Estimates, from a fitted model

Columns: ML-estimated Young's modulus [GPa]; ML-estimated formation enthalpy [eV/atom]; ML-estimated modulus of compression [GPa]
Si₁₂H₇ 56 0.03 26.8
Ir7Cu2 391 0.04 289
scandium iron silicide Sc₀.₂₆₀₄Fe₀.₆₀₇₆Si₂ 260 -0.38 148
GaNb₂Mn₂HfSi₃ 264 -0.62 170
Al0.8Co6.32W0.6336Zr0.2464 229 -0.12 202
tantalum niobium indium oxide TaNbIn₂O₈ 192 -2.60 185
calcium titanium lithium oxide CaTi₂Li₂O₆ 185 -3.11 108
hafnium barium boride Hf₀.₆₁Ba₀.₃₉B₂ 332 -0.71 161
Ho2Pt2Sn (space group Cmmm) 118 -1.15 115
lithium holmium silicide LiHoSi 122 -0.65 65
Nb₁.₅₅Pt₁.₄₅ intermetallic 326 -0.61 243
Ti0.5Zr0.5B2 (space group P6/mmm) 548 -1.08 241
Hf0.05Ti2V7.95C9N 427 -0.68 254
neodymium ruthenium phosphide Nd₂Ru₁₂P₇ 257 -0.73 207
Yb₂In₀.₂₅Sn₀.₇₅ intermetallic 61 -0.62 42.5
Ti₀.₄₄Mn₀.₀₈Nb₀.₄₈C₀.₉₈N₀.₀₂ 465 -0.78 274